Estimates, from a fitted model

Columns: ML-estimated highest zone-centre phonon frequency [wavenumbers]; ML-estimated melting point [K]
TbSbO<sub>4</sub> = 760 2000
Cs<sub>2</sub>La<sub>2</sub>Hf<sub>3</sub>O<sub>10</sub> = 740 2400
K<sub>2</sub>RhC<sub>2</sub> (#164) = 1900 1200
Cs<sub>2</sub>LiCr(CO)<sub>6</sub> = 1900 1000
Ca2ErCo3O8 = 680 1800
Br<sub>4</sub>MoO = 770 440
Gd<sub>2</sub>Y<sub>2</sub>PtO<sub>8</sub> = 680 2200
Fe<sub>3</sub>PTeO<sub>10</sub> = 1100 1300
Rb8Tl2PtCl18 = 320 690
LiYbS<sub>2</sub> (lithium ytterbium sulfide) = 310 1700
KRb2ScCl6 = 330 1000
MnAl<sub>2</sub>CdO<sub>5</sub> = 780 1800
BrCe<sub>3</sub>Ga<sub>4</sub> = 220 1600
CrOF = 680 1800
CuO3 = 920 590
K<sub>2</sub>P<sub>3</sub> = 520 910
Al2N3 = 900 1800
ZnH<sub>8</sub>C<sub>3</sub>Ag<sub>1.4</sub>N<sub>0.6</sub>O<sub>6</sub> = 3100 540
YbCuSn (#44) = 190 1300
NaBr0.03Cl0.97 = 180 1000
NiGeTe = 250 1100
Cs<sub>2</sub>KAlF<sub>6</sub> = 570 1100
FeSbSe3 = 260 940
RbAl<sub>2</sub>Cu = 360 870